Machine-learning estimates, not calculations

Q: What does surrogate r2SCAN give for In on the Nb site paired with a Nb vacancy in Nb (bcc)?
A: The migration enthalpy is 1.06 eV.

Task: estimate the ML-predicted r2SCAN result for Te on interstitial sites, q = 0 in BeO (P63mc) (wurtzite).
Answer: migration enthalpy 1.51 eV

Q: What does ML-predicted r2SCAN give for Pt on interstitial sites, q = +2 in wurtzite ZnO?
A: The diffusion barrier is 1.31 eV.

Q: What does ML-estimated r2SCAN give for Y on the Si site paired with a Si vacancy in fluorite-type CoSi2?
A: The migration barrier is 2.26 eV.

Q: What does estimated r2SCAN give for vacancy-mediated Ni_Ga (V_Ga partner) in the -2 charge state in GaSb (F-43m) (zinc-blende)?
A: The migration barrier is 1.68 eV.

Q: What does ML-r2SCAN give for interstitial O atoms in Al (fcc)?
A: The long-range migration barrier is 0.88 eV.

Task: estimate the ML-r2SCAN result for the 0 state of interstitially diffusing Zr in WS2 (P63/mmc) (bulk 2H).
Answer: long-range migration barrier 1.63 eV

Q: What does estimated r2SCAN give for S atom at an interstitial site [+2] in zircon, ZrSiO4?
A: The migration barrier is 0.9 eV.

Q: What does ML-estimated r2SCAN give for the Pd interstitial in the +4 charge state in monoclinic HfO2?
A: The migration enthalpy is 3.56 eV.

Q: What does ML-predicted HSE06 give for Sb substituting Sn and migrating via a Sn vacancy, q = -3 in rutile SnO2?
A: The activation energy for migration is 3.13 eV.

Task: estimate the surrogate r2SCAN result for S_Te with a neighbouring V_Te in the +2 charge state in CdTe (zinc-blende).
Answer: long-range migration barrier 1.16 eV

Task: estimate the ML-r2SCAN result for interstitial Fe in the +3 charge state in HfZrO4 (ordered ferroelectric).
Answer: kinetic barrier to long-range diffusion 2.53 eV

Task: estimate the ML-r2SCAN result for H_Ni bound to a nearest-neighbour Ni vacancy in Ni (fcc).
Answer: activation energy for migration 0.76 eV

Task: estimate the ML-r2SCAN result for As on interstitial sites in the 0 charge state in ZnS (F-43m) (zinc-blende).
Answer: diffusion barrier 0.66 eV

Task: estimate the estimated r2SCAN result for Co migration by the interstitial mechanism in Al2O3 (C2/m) (θ-phase, charge +2).
Answer: hopping barrier for long-range diffusion 0.5 eV

Q: What does estimated HSE06 give for mobile interstitial Re with charge +2 in Ga2O3 (C2/m) (β-phase)?
A: The migration barrier is 1.2 eV.

Task: estimate the estimated HSE06 result for aluminum migration by the vacancy mechanism in InP (F-43m) (zinc-blende, on In's site, paired with a vacancy of In, charge -3).
Answer: rate-limiting migration barrier 2.33 eV

Task: estimate the ML-r2SCAN result for vacancy-assisted Se on C sites (with V_C) in rock-salt TiC.
Answer: kinetic barrier to long-range diffusion 4.63 eV

Task: estimate the ML-predicted HSE06 result for O_Si bound to a nearest-neighbour Si vacancy with charge -2 in SiC (4H).
Answer: energy barrier for diffusion (excluding formation) 6.31 eV

Q: What does ML-predicted r2SCAN give for the +1 state of the interstitial Cu atom in WSe2 (bulk 2H)?
A: The diffusion barrier is 0.51 eV.

Task: estimate the surrogate r2SCAN result for vacancy-assisted N on Cu sites (with V_Cu) in fcc Cu.
Answer: migration energy 1.06 eV

Q: What does ML-r2SCAN give for the +3 state of Ga(i) in orthorhombic YF3?
A: The kinetic barrier to long-range diffusion is 1.58 eV.

Task: estimate the ML-estimated r2SCAN result for the Ge_Rh–V_Rh complex in Rh (Fm-3m) (fcc).
Answer: kinetic barrier to long-range diffusion 1.54 eV

Task: estimate the ML-estimated r2SCAN result for Be_Ir bound to a nearest-neighbour Ir vacancy in Ir (Fm-3m) (fcc).
Answer: migration barrier 1.82 eV